Estimated by a model fitted to DFT

polar orthorhombic HfO2 [Pca21], interstitial F beside substitutional Mo on the Hf sublattice
functional: ML-predicted HSE06
remark: shallow levels aren't counted
thermodynamic +1/0 level above the valence band: 2.9 eV